# Properties predicted by machine learning (not first-principles results)

Hf2Zr6C5O4 [C2/m] by ML-r²SCAN → formation enthalpy -2.00 eV/atom
bilayer VRuSe₄ by ML-r2SCAN+rVV10 (remark: this method failed a lab check) → separation work 0.376 J/m²
ScLaSrO₄ [No. 129] by ML-r2SCAN+U → shear modulus μ 65 GPa
ZnGe₄ [No. 88] by ML-r2SCAN+rVV10 → formation enthalpy 0.10 eV/atom
ScPt3 [Pm-3m] by ML-r2SCAN, from the Fermi surface → ⟨ħω_p⟩ 5.00 eV
Ti₂LuNaO₆ [No. 26] by ML-r²SCAN → shear modulus μ 88 GPa
barium magnesium tantalate (Ba₃MgTa₂O₉) [No. 164], interchange of one Mg atom and one Ta atom, charge: 0 by ML-r²SCAN → E_f (close antisite pair) 1.66 eV
H2ScHfN3 [R3], neutral N vacancy, N-rich by ML-r²SCAN → E_f 2.54 eV